Estimated by a model fitted to DFT

compound & functional & work of separation W_sep [J/m²] \\
\hline
rhombohedral CaGa2As2(10-14) on top of α-Li3N(11-20) & ML-estimated r²SCAN+rVV10 & 1.43 \\